These calculated values have been blurred a little, so none is exact.

The energy difference ΔE for Si-site substitution in the first Si atomic layer, measured from the main interface site that approximate r²SCAN assigns to Tl incorporated on Ge or Si sites at the boundary between the Si0.5Ge0.5 layer and the underlying Si(001) (1.69×10¹⁴ per cm²) (remark: the alloy is an ordered stand-in) is 0.12 eV.
The predicted association energy (positive = bound) for neutral defects for a complex of nitrogen-site oxygen and gallium-site tin in wurtzite gallium nitride, using approximate HSE, is 0.49 eV.
Going by approximate HSE, the metastable E(0/1-) - E_VBM for a vacancy on the aluminum sublattice in rhombohedral lanthanum aluminate should be 1.4 eV.
For a system consisting of a complex of a substitutional sulfur atom and a substitutional zinc atom in diamond cubic silicon (Fd-3m), the approximate HSE association energy (positive = bound) for p-type limit, EF = Ev is 1.8 eV.
Evaluating the free energy of solute segregation to grain boundaries for Mo alloyed with Zr (T = 500 K) with approximate r²SCAN gives -0.9 eV.
If you need the ΦBn for the TaSn2/Si (110) metal-semiconductor junction (remark: this method failed its lab check), approximate r2SCAN with HSE06 band edges gives about 0.73 eV.
Approximate r²SCAN puts the segregation energy per point defect for the Ru grain boundary on (21-30) with interstitial hole 2 occupied by C at about -1.6 eV.
With the approximate HSE functional, the E(1+/0) - E_VBM for a complex of hafnium-site scandium and hafnium-site tantalum in ordered Hf0.5Zr0.5O2 (Pc, an ordered alloy) works out to about 0.52 eV.
For reference, the approximate r2SCAN+rVV10 with HSE06 band edges VBO (HfNCl − GaTe) for a vertical GaTe/HfNCl heterostructure of monolayers (remark: this method failed a lab check: barrier for holes) is -1.64 eV.
